Estimates from a network trained on simulations for materials that may not exist

| Crystal | Symmetry | Method | Estimated band gap [eV] |
|---|---|---|---|
| Si5AsCl5 | P21/c, monoclinic | ML-r²SCAN+rVV10 | 1.73 |